formula & symmetry & method & bulk modulus [GPa] \\
\hline
Hf5Hg3 & I4/mcm & ML-DFT (r2SCAN) & 121 \\